Estimates, from a fitted model

Columns: ML-estimated forbidden gap [eV]; ML-estimated thermal conductivity κ [W/(m K)]
GaTbS₃: 2.60, 1.44
Y₂AlNi₆Te₁₀Pb: 0.37, 0.94
V₄CrSe₈: 0.23, 1.94
Ag₂Bi₀.₉₉Sb₀.₀₁I₅: 1.80, 0.253
Bi₀.₉₅Sb₀.₀₅Cu₃S₃: 1.33, 0.55
Al₂La₂CaO₇: 5.37, 3.52
Bi₅NaS₈: 0.99, 0.73
K₆Ta₂.₇Ti₁.₃S₂₂: 1.77, 0.92
MnBiSeO: 0.85, 1.79
Ag₂ZrRb₂Se₄: 2.25, 0.448
SeCO (P4/nmm, tetragonal): 4.91, 4.28
K₀.₀₆Li₀.₉₄Ga₂AgSe₄ (I-42d, tetragonal): 2.22, 1.09
Sr3Ge(BiSe4)2: 0.93, 0.437
NdIn₃O₆: 3.17, 5.3
Sr₄Ge₃S₉Cl₂: 2.92, 0.96
NdKO₂: 5.07, 4.03
Ag1.6Rb0.4ZrF2Se2O6: 3.45, 0.73
BaAl₂MnS₅: 3.16, 1.23
Sr10Sn16(Bi2O17)3: 3.36, 1.85
GdCo₀.₉Cu₀.₁O₂.₉₆₈: 1.31, 4.85
K2HfSO6 (R3): 5.61, 2.40
Ga₃S₄Au₂: 2.45, 2.52
AgCa₂AsS₄: 2.37, 0.87
Ga₀.₂Al₀.₈N (P6₃mc, hexagonal): 5.34, 30.0